| Crystal | Space group | Theory | Transverse sound velocity [km/s] |
|---|---|---|---|
| Cu2Au4AlIn | R-3m | ML-r2SCAN | 1.17 |
| Y3ZnLu3S8 | R-3m, no. 166 | ML-r2SCAN | 2.9 |
| BaCe2O4 | Pnma, no. 62 | ML-r²SCAN+U | 2.6 |
| SmTi4Bi | C2/m | ML-r2SCAN | 2.4 |
| MgCuRh6 | P-31m, no. 162 | ML-r2SCAN | 3.0 |
| CuTl | Immm, no. 71 | ML-r2SCAN | 1.17 |
| Zr3ScGaSi2 | Fm-3m, no. 225 | ML-r2SCAN | 3.3 |
| Fe3Co2AlAs3 | Amm2 | ML-r2SCAN | 2.9 |
| SmAsSe | Pnma | ML-r2SCAN | 2.7 |
| Nb7C2 | Pmn2_1, no. 31 | ML-r2SCAN | 3.2 |
| PtPd2In3 | P4/mmm, no. 123 | ML-r2SCAN | 1.6 |
| Ba3GeTe4 | P-1, no. 2 | ML-r²SCAN+rVV10 | 1.6 |
| Fe2Au2Bi | Cmmm, no. 65 | ML-r²SCAN+rVV10 | 1.4 |
| K2CsAlF6 | Fm-3m, no. 225 | ML-r2SCAN | 1.9 |
| CrInCu6F24 | P4/mmm, no. 123 | ML-r2SCAN | 3.2 |
| LaAgPb2 | P4/mmm, no. 123 | ML-r2SCAN | 1.6 |
| Hf4W3 | Cmmm, no. 65 | ML-r2SCAN | 2.0 |
| La2MnBeZnO6 | Cmce, no. 64 | ML-r2SCAN | 3.3 |
| Tm4ScP5 | Pca2_1, no. 29 | ML-r2SCAN | 3.1 |
| FeAs2N7 | P21 | ML-r²SCAN+U | 2.0 |
| YBaNi2Ga2 | P-3m1, no. 164 | ML-r2SCAN | 1.6 |
| CaScGa3 | Cmcm, no. 63 | ML-r2SCAN | 3.1 |
| ScTaNiAu | I-42m, no. 121 | ML-r2SCAN | 2.0 |
| ScRu4Ni3 | I4/mmm, no. 139 | ML-r2SCAN | 3.1 |
| Ca3Mn4Zn2 | C2/m, no. 12 | ML-r2SCAN | 2.5 |
| AgTa3O8 | P2_1/c, no. 14 | ML-r2SCAN | 2.6 |
| Rb2LiC6N21O18 | P-1, no. 2 | ML-r2SCAN | 1.6 |
| ZnGeC3 | C2, no. 5 | ML-r2SCAN | 3.4 |
| Ca8Ta4Zn3Ga3Au6 | P2/m, no. 10 | ML-r²SCAN+rVV10 | 1.9 |
| C6H5NO5S | P-1, no. 2 | ML-r²SCAN+rVV10 | 2.2 |
| YInTe3 | R3m | ML-r²SCAN+rVV10 | 1.6 |
| B16H12CoN2O4 | Cc, no. 9 | ML-r²SCAN+rVV10 | 2.8 |